Approximate values: calculated results with some random noise added.

The binding energy E<sub>b</sub> (Al<sub>Mg</sub><sup>•</sup> + V<sub>Mg</sub>′′ -> (Al<sub>Mg</sub>–V<sub>Mg</sub>)′, energy cost of separating the pair) that approximate HSE06 assigns to the Al<sub>Mg</sub>–V<sub>Mg</sub> complex in B1 magnesium oxide is 0.73 eV.
When vacancy-mediated Zr diffusion on the Ag sublattice in fcc silver (Fm-3m, #225) is treated with approximate r²SCAN, the E<sub>f</sub>^vac is about 0.65 eV.
What does approximate r²SCAN give for the lowest obtained energy ΔE<sub>min</sub> at 4.55 Å defect spacing and charge 0, measured from the closest-pair configuration of the F<sub>O</sub>–N<sub>O</sub> complex in zirconium silicate (I4<sub>1</sub>/amd, #141)? 0.2 eV.
Checked the approximate HSE06 ΔE<sub>m</sub> for 3D migration for As migration by the vacancy mechanism in InP (F-43m, zinc-blende, on P's site, paired with a vacancy of P, charge +1) and got 2.33 eV.
Going by approximate r2SCAN+rVV10, the work of separation for I41/amd Mg2NF(101) on I-42d MgGeP2(110) should be 0.69 J/m^2.
The short answer is that the approximate r²SCAN E<sub>bind</sub> of the vacancy-impurity complex (attractive if > 0) for Si migration by the vacancy mechanism in Ag (Fm-3m, fcc, on Ag's site, paired with a vacancy of Ag) is 0.14 eV.
The approximate HSE06 number for the binding energy E<sub>b</sub> (neutral defects, energy cost of separating the pair) of the F<sub>O</sub>–Hf<sub>In</sub> complex in bixbyite indium oxide (Ia-3, #206) is about -0.33 eV.
Our approximate HSE06 estimate of the binding energy E<sub>b</sub> (Fermi level at the conduction band minimum, energy cost of separating the pair) for the Mg<sub>Zn</sub>–Sn<sub>Zn</sub> complex in wurtzite zinc oxide (P6<sub>3</sub>mc, #186) is about -0.04 eV.
Modelling the As<sub>Si</sub>–P<sub>Ge</sub> complex in zinc-blende Si<sub>0.5</sub>Ge<sub>0.5</sub> (chemically ordered alloy) (remark: As_Si–P_Ge(+2) can rearrange into a lower defect; As_Si–P_Ge can rearrange into a lower defect) with approximate HSE06, one finds that the E(+2/+1) - E<sub>VBM</sub> is -0.14 eV.
As for the Al<sub>Zn</sub>–F<sub>O</sub> complex in B4 zinc oxide, the binding energy E<sub>b</sub> (neutral defects, energy cost of separating the pair) with approximate HSE06 comes out at -0.81 eV.
Note on In replacing Ge or Si at the interface between Si<sub>0.5</sub>Ge<sub>0.5</sub> and the Si(001) substrate (1.69×10¹⁴/cm²) (remark: the alloy is an ordered stand-in): ΔE<sub>seg</sub> (bulk Si → interface) with approximate r²SCAN is -0.3 eV.
Here the energy to transfer the dopant from the Si<sub>0.5</sub>Ge<sub>0.5</sub> interior to the interface for the Na interstitial at the interface between Si<sub>0.5</sub>Ge<sub>0.5</sub> and the Si(110) substrate (1.19×10¹⁴/cm²) (remark: the alloy is an ordered stand-in) is given by approximate r²SCAN as -0.03 eV.
The approximate r2SCAN with HSE06 band edges functional places the Φ<sub>Bn</sub> for TaNi3 on Si(111) (remark: this method failed its lab check) at about 0.65 eV.
This section concerns Co migration by the interstitial mechanism in YF3 (Pnma, orthorhombic, charge +3) (remark: At the highest saddle the closed shell isn't the lowest electronic state; If the spin changes on the way, to 4 unpaired electrons, the barrier in r2SCAN could be as low as 2.11 eV; If the spin changes on the way, to 4 unpaired electrons, the barrier in HSE06 could be as low as 1.87 eV; If the spin changes on the way, to 2 unpaired electrons, the barrier in r2SCAN in the smaller cell could be as low as 2.62 eV), whose three-dimensional diffusion barrier (upper limit) in approximate r²SCAN is about 3.37 eV.
